## ordered Cs1.5Li0.5Se [P-1]
ML-r²SCAN+rVV10 results
cohesive energy (E_coh): 2.9 eV/atom

## Ge3SeS3 [P2_1/m]
ML-r²SCAN+rVV10 results
Debye temperature from the first moment of the phonon density of states: 347 K

## Al2Te2Se [P-1]
ML-r²SCAN+rVV10 results
modulus of elasticity in tension: 34 GPa

## MnBrAuGa [F-43m]
ML-r2SCAN results
wavelength at the reflectance minimum: 462 nm